formula & functional & remark & Schottky barrier Φ$_{n}$ [eV] \\
\hline
film of WSi$_{2}$ (101) on cubic CuI (111)B, lattice match 4 & ML-r2SCAN+rVV10 with HSE06 band edges & this method failed a lab check & 1.83 \\
film of TaB$_{2}$ (10$\bar{1}$1) on ilmenite-type CaSnO$_{3}$ (0001) & ML-r2SCAN+rVV10 with HSE06 band edges & this method failed a lab check & 1.10 \\
film of PdCoO$_{2}$ (0001) on LaRhO$_{3}$ (110) & ML-r2SCAN+rVV10 with HSE06 band edges & this method failed a lab check & 1.04 \\
P42/mnm MoO2(100) on R-3m GaGeTe(0001) & ML-r2SCAN+rVV10 with HSE06 band edges & this method failed a lab check & 1.20 \\
film of NiSi$_{2}$ (110) on TiS$_{2}$ (0001) & ML-r2SCAN+rVV10 with HSE06 band edges & this method failed a lab check & 0.20 \\
Fm-3m ThP(100) on Fm-3m PbS(100) & ML-r2SCAN+rVV10 with HSE06 band edges & this method failed a lab check & -0.52 \\
Im-3m Cr(100) on I4/mmm Bi2O2Se(103) & ML-r2SCAN+rVV10 with HSE06 band edges & this method failed a lab check & -0.52 \\
film of Hf (0001) on Cu$_{2}$MgSiSe$_{4}$ (010) & ML-r2SCAN+rVV10 with HSE06 band edges & this method failed a lab check & 0.97 \\
film of CuAl (10$\bar{1}$) on NaCl (100) & ML-r2SCAN+rVV10 with HSE06 band edges & this method failed a lab check & 2.15 \\
film of NbPd$_{3}$ (001) on hexagonal GaN (11$\bar{2}$0) & ML-r2SCAN+rVV10 with HSE06 band edges & this method failed a lab check & 0.98 \\
film of TaN (11$\bar{2}$0) (P$\bar{6}$2m) on Mg$_{2}$NF (001) & ML-r2SCAN+rVV10 with HSE06 band edges & this method failed a lab check & 2.51 \\
Pm-3m Ba3SnO(110) on Ia-3 Gd2O3(110) & ML-r2SCAN+rVV10 with HSE06 band edges & this method failed a lab check; 4f levels left out & 1.15 \\